Estimates, from a fitted model

For each compound: ML-estimated index n; ML-estimated θ_D [K]; ML-estimated fundamental band gap [electron-volts]; ML-estimated volume per atom [Å³]; ML-estimated formation enthalpy per atom [eV atom⁻¹]
KAlH8N2F6 1.39, 420, 8.97, 9.05, -1.82
Na6Mo2ClO8F 1.60, 330, 4.69, 15.82, -2.24
Li2Fe2MoO7 2.31, 510, 1.81, 10.32, -2.00
Rb3FeC6N6 1.57, 230, 4.09, 19.32, -0.23
(OH4)2BeCl6 1.53, 230, 7.56, 15.26, -1.08
Ba2Cs2S3O12 1.59, 240, 7.28, 17.26, -2.33
Li2SeS4 2.28, 260, 2.20, 20.7, -0.64
rubidium hexabromoplatinate (Rb2PtBr6) 2.06, 120, 1.81, 31.6, -1.19
Gd1.46Y0.54O3 1.95, 390, 5.40, 15.50, -3.83
RbYSiO4 1.70, 440, 6.70, 14.83, -3.32
H8SeN2Br6 1.94, 170, 2.50, 17.26, -0.34
ZnH4Cl2O2 1.59, 260, 6.31, 13.41, -1.19
Ca3Zn2O5 1.92, 510, 4.61, 12.50, -2.66
Mn0.98Fe0.0096In0.0004Sn0.97Sc0.04B2O6 1.83, 570, 3.44, 10.07, -2.37
HgH4Pb2(ClO2)2 1.99, 180, 3.58, 15.10, -1.02
HPdSe2 3.56, 180, 1.03, 18.39, -0.20